Crystal  Functional  Remark  ΔE_c (insulator relative to the semiconductor) [eV]
GaN/amorphous SrTiO₃ interface  ML-r2SCAN with hybrid band edges  a learned potential made the glass; this method failed a lab check  1.69
amorphous Zr0.7P0.3O1.31N0.56 on 4H-SiC  ML-r2SCAN with hybrid band edges  a learned potential made the glass; this method failed a lab check  0.44
SiGe₃/amorphous Hf₀.₆Zr₀.₄O₂ interface  ML-r2SCAN with hybrid band edges  a learned potential made the glass; this method failed a lab check  2.09
amorphous Si0.7Hf0.3O1.71N0.19 on monolayer MoS2  ML-r2SCAN with hybrid band edges  a learned potential made the glass; this method failed a lab check  2.63
WSe₂ monolayer/amorphous Hf₀.₅Mg₀.₅O₀.₉₁N₀.₃₉ interface  ML-r2SCAN with hybrid band edges  a learned potential made the glass; this method failed a lab check  2.02
4H-SiC/amorphous Hf₀.₅In₀.₅O₁.₅N₀.₁₇ interface  ML-r2SCAN with hybrid band edges  a learned potential made the glass; this method failed a lab check  -1.13
4H-SiC/amorphous B₀.₆Si₀.₄O₁.₀₃H₀.₄₄ interface  ML-r2SCAN with hybrid band edges  a learned potential made the glass; this method failed a lab check  3.34
amorphous ZrYO3 on monolayer MoS2  ML-r2SCAN with hybrid band edges  a learned potential made the glass; this method failed a lab check  3.04
WSe₂ monolayer/amorphous La₀.₆Hf₀.₄O₁.₇ interface  ML-r2SCAN with hybrid band edges  a learned potential made the glass; this method failed a lab check  2.80
MoTe₂ monolayer/amorphous Si₀.₈Ta₀.₂O₁.₂₈N₀.₅₅ interface  ML-r2SCAN with hybrid band edges  a learned potential made the glass; this method failed a lab check  1.19
WSe₂ monolayer/amorphous Al₀.₅Dy₀.₅O₁.₀₉N₀.₂₇ interface  ML-r2SCAN with hybrid band edges  a learned potential made the glass; this method failed a lab check; 4f levels left out  2.19
MoTe₂ monolayer/amorphous Hf₀.₈P₀.₂O₂.₁ interface  ML-r2SCAN with hybrid band edges  a learned potential made the glass; this method failed a lab check  1.80
amorphous Zn0.5Ta0.5O1.5N0.17 on 4H-SiC  ML-r2SCAN with hybrid band edges  a learned potential made the glass; this method failed a lab check  0.16
InGaP₂/amorphous Sn₀.₉Lu₀.₁O₁.₉₅ interface  ML-r2SCAN with hybrid band edges  a learned potential made the glass; this method failed a lab check  -1.07
GaP/amorphous B₂O₃ interface  ML-r2SCAN with hybrid band edges  a learned potential made the glass; this method failed a lab check  3.85
SiGe/amorphous Si₀.₈Ti₀.₂O₂ interface  ML-r2SCAN with hybrid band edges  a learned potential made the glass; this method failed a lab check  2.11
4H-SiC/amorphous Nb₀.₆Sc₀.₄O₂.₁ interface  ML-r2SCAN with hybrid band edges  a learned potential made the glass; this method failed a lab check  -0.13
WS₂ monolayer/amorphous Ga₀.₈Sn₀.₂O₁.₆ interface  ML-r2SCAN with hybrid band edges  a learned potential made the glass; this method failed a lab check  -0.88
Ge/amorphous Ta₀.₆Ga₀.₄O₂.₁ interface  ML-r2SCAN with hybrid band edges  a learned potential made the glass; this method failed a lab check  1.88
MoS₂ monolayer/amorphous Hf₀.₇Lu₀.₃O₁.₈₅ interface  ML-r2SCAN with hybrid band edges  a learned potential made the glass; this method failed a lab check  2.73
amorphous Pr2Sr2O5 on 4H-SiC  ML-r2SCAN with hybrid band edges  a learned potential made the glass; this method failed a lab check; 4f levels left out  -0.48
amorphous Ti0.6Ta0.4O1.89N0.21 on Si  ML-r2SCAN with hybrid band edges  a learned potential made the glass; this method failed a lab check  0.14
WS₂ monolayer/amorphous Ta₂O₅ interface  ML-r2SCAN with hybrid band edges  a learned potential made the glass; this method failed a lab check  0.65
GaAs/amorphous MgSiO₃ interface  ML-r2SCAN with hybrid band edges  a learned potential made the glass; this method failed a lab check  2.87
4H-SiC/amorphous Zr₀.₇Ba₀.₃O₁.₇ interface  ML-r2SCAN with hybrid band edges  a learned potential made the glass; this method failed a lab check  0.39
Ge/amorphous Zr₀.₆Pr₀.₄O₁.₈ interface  ML-r2SCAN with hybrid band edges  a learned potential made the glass; this method failed a lab check; 4f levels left out  2.50
amorphous Ti0.8Y0.2O1.9 on InAs  ML-r2SCAN with hybrid band edges  a learned potential made the glass; this method failed a lab check  2.15
4H-SiC/amorphous Ba₀.₅Tb₀.₅O₁.₇₁N₀.₁₉ interface  ML-r2SCAN with hybrid band edges  a learned potential made the glass; this method failed a lab check; 4f levels left out  0.02
amorphous Ta0.9Nb0.1O2.14N0.24 on GaSb  ML-r2SCAN with hybrid band edges  a learned potential made the glass; this method failed a lab check  1.05
AlGaAs₂/amorphous Al₀.₆Sr₀.₄O₁.₃ interface  ML-r2SCAN with hybrid band edges  a learned potential made the glass; this method failed a lab check  1.33
amorphous Dy0.8Hf0.2O1.6 on GaN  ML-r2SCAN with hybrid band edges  a learned potential made the glass; this method failed a lab check; 4f levels left out  1.44
amorphous Al0.8Si0.2O0.64N0.64 on SiGe3  ML-r2SCAN with hybrid band edges  a learned potential made the glass; this method failed a lab check  2.03